Formula  Functional  Ideal work of separation (unrelaxed) [J m⁻²]
Bi(01-12)/single-layer phosphorene junction  ML-r²SCAN+rVV10  0.40
Sn(101)/single-layer Bi₂Te₃ junction  ML-r²SCAN+rVV10  0.41
Au(110)/single-layer PtTe₂ junction  ML-r²SCAN+rVV10  1.11
HfTe₂/single-layer MoTe₂ junction  ML-r²SCAN+rVV10  0.27